Machine-learning estimates for real and hypothetical materials (not calculations).

We ran ML-r2SCAN+rVV10 on SiSeTe in Pmm2 and found that its bulk modulus B_0 is 25 GPa.

We ran ML-DFT (r2SCAN) on Cs2Cu6S5 in Pc and found that its bulk modulus B_0 is 41 GPa.

We ran ML-DFT (r2SCAN) on Pd2Cu2Au3 in C2/m and found that its bulk modulus B_0 is 162 GPa.

When Ti2RuIr2GeSi in Cc is calculated with ML-DFT (r2SCAN), the bulk modulus B_0 is 228 GPa.

When Sc3AsS in P21/m is calculated with ML-DFT (r2SCAN), the bulk modulus B_0 is 87 GPa.

When HgCrO2 in R-3m is calculated with ML-r2SCAN+U+rVV10, the bulk modulus B_0 is 148 GPa.

We ran ML-r2SCAN+rVV10 on Nb3GeC in Cmcm and found that its bulk modulus B_0 is 222 GPa.

We ran ML-DFT (r2SCAN) on CaAgPdP in Cmcm and found that its bulk modulus B_0 is 84 GPa.

We ran ML-DFT (r2SCAN) on BiAu3Se4 in I-42m and found that its bulk modulus B_0 is 56 GPa.

When ZrTi7Fe8N16 in I-42m is calculated with ML-r2SCAN+U, the bulk modulus B_0 is 213 GPa.

We ran ML-DFT (r2SCAN) on Ga3Mo2 in I4/mmm and found that its bulk modulus B_0 is 160 GPa.

When Ba6AsP2N in P21/c is calculated with ML-r2SCAN+rVV10, the bulk modulus B_0 is 34 GPa.

When TiCo3Si2Sn2 in Immm is calculated with ML-DFT (r2SCAN), the bulk modulus B_0 is 150 GPa.

When Ba2BiCuO6 in Fm-3m is calculated with ML-r2SCAN+U, the bulk modulus B_0 is 125 GPa.

When Y2Ni in C2/m is calculated with ML-DFT (r2SCAN), the bulk modulus B_0 is 55 GPa.

We ran ML-DFT (r2SCAN) on SrTa3O4 in P4mm and found that its bulk modulus B_0 is 204 GPa.